## AlN (aluminum nitride) (#186), point defect In<sub>Al</sub>
ML-r²SCAN, against HSE06's band edges results
depth of the defect's deepest level from the nearer band edge: 0.80 eV